AuIrF6 (P-1) by ML-r2SCAN+rVV10 → hole mass 3.4 m_e